# ML estimates for real and hypothetical materials (not simulated directly)

| Compound | Space group | Method | αV/3 at 300 K (r2SCAN) [×10⁻⁶ K⁻¹] |
|---|---|---|---|
| Cu3N | Pmmn | ML-r2SCAN, quasi-harmonic to first order | 13.6 |